Estimates, from a fitted model

Columns: ML-estimated formation enthalpy [eV/atom]; ML-estimated highest phonon frequency [THz]; ML-estimated bulk modulus [GPa]; ML-estimated microhardness [HV]
Li2H2S0.8Se0.2O5: -1.73, 76.2, 30.8, 150
K6Na4Mo4RuO19: -2.09, 27.4, 41.0, 310
Cu3O: -0.35, 15.9, 110, 300
Rb3Fe2O4: -1.69, 20.2, 45.5, 240
NdIO: -2.98, 13.5, 39.0, 290
Ru0.25Rh0.75As2.92: -0.40, 9.11, 140, 900
Er2Au: -0.69, 4.34, 79, 240
AgClO8Si2: -1.40, 38.9, 43.0, 310
Au13Yb: -0.15, 5.10, 148, 190
LaSn2.34Pb0.66: -0.61, 4.34, 52, 130
CaCl3: -2.14, 9.53, 17.0, 80
I3N: 0.35, 23.8, 8.4, 70
SiF2: -2.71, 22.9, 10.8, 300
monoclinic KBCl4 (No. 14): -1.58, 22.2, 10.6, 61
SnCu2Br6: -0.71, 6.33, 18.0, 110
Lu2Se3: -2.02, 5.98, 55, 290
Gd4SnRu4O15: -2.41, 21.1, 187, 1300
ErPb3I6Br3: -0.99, 4.89, 16.7, 59
YbTe2BrCl4: -1.33, 9.20, 18.1, 110
NaH3F4 (R-3c): -2.04, 62.5, 16.2, 60
PrPb3S4: -1.04, 6.82, 53, 130
AuNi2Pt2: -0.06, 7.09, 217, 230
Li3O: -1.52, 14.6, 46.0, 180
CsPF6: -3.00, 25.3, 11.7, 110